Estimates for ideal, clean interfaces

estimated r2SCAN+rVV10 gives LaPt2(110) (Fd-3m) on CuBSe2(101) (I-42d) (remark: this method failed a lab check: work of separation) a W_sep of 1.94 J/m^2.